Machine-learning estimates, not calculations

hexagonal GaN, O incorporated on the N sublattice neighboring interstitial Be (O_N–Be_i); ML-predicted HSE; binding energy (positive if they attract) (between neutral defects) 0.04 eV
2H-MoS2, Ag incorporated on the Mo sublattice neighboring interstitial Cr (Ag_Mo–Cr_i); ML-estimated HSE; binding energy (positive if they attract) (Ag_Mo(-1) + Cr_i(+2) → Ag_Mo–Cr_i(+1)) 1.52 eV
cubic BAs [F-43m], P incorporated on the B sublattice neighboring interstitial N (P_B–N_i); ML-predicted HSE; binding energy (positive if they attract) (P_B(0) + N_i(-1) → P_B–N_i(-1)) 0.74 eV
BN [F-43m], Ga on B's site next to Ga on B's site; estimated HSE; binding energy (positive if they attract) (Ga_B(-1) + Ga_B(0) → Ga_B–Ga_B(-1)) -0.08 eV
InGaZnO4 [P2/m], Si incorporated on the Zn sublattice neighboring a vacant O site (SiZn–VO), an ordered alloy; ML-estimated HSE; binding energy (positive if they attract) (Si_Zn(+2) + v_O(0) → Si_Zn–v_O(+2)) -0.49 eV
bixbyite In2O3 [Ia-3], interstitial Be neighboring interstitial Cr (Be_i–Cr_i); ML-HSE; binding energy (positive if they attract) (Be_i(+2) + Cr_i(+1) → Be_i–Cr_i(+3)) -0.5 eV
wurtzite AlN, Ag incorporated on the Al sublattice neighboring Si incorporated on the Al sublattice (AgAl–SiAl); surrogate HSE; binding energy (positive if they attract) (Fermi level at the conduction band's bottom) 1.09 eV
diamond cubic Si, Pd substitutional neighboring a Pd substitutional (PdSi–PdSi); surrogate HSE; binding energy (positive if they attract) (between neutral defects) 1.27 eV
beta-Si3N4, Fe incorporated on the Si sublattice neighboring Li incorporated on the Si sublattice (FeSi–LiSi); surrogate HSE; binding energy (positive if they attract) (between neutral defects) 0.93 eV
romarchite (SnO), vacant O site neighboring interstitial C (Va_O–C_i); estimated HSE; binding energy (positive if they attract) (Fermi level at mid-gap) 1.55 eV
HfO2 [Pca21], interstitial Mn neighboring the O self-interstitial (Mn_i–O_i); ML-predicted HSE; binding energy (positive if they attract) (Mn_i(+3) + O_i(-2) → Mn_i–O_i(+1)) 1.78 eV
alpha-Al2O3 [R-3c], Cl incorporated on the O sublattice neighboring Lu incorporated on the Al sublattice (ClO–LuAl); estimated HSE; binding energy (positive if they attract) (Cl_O(+1) + Lu_Al(+1) → Cl_O–Lu_Al(+2)) 0.22 eV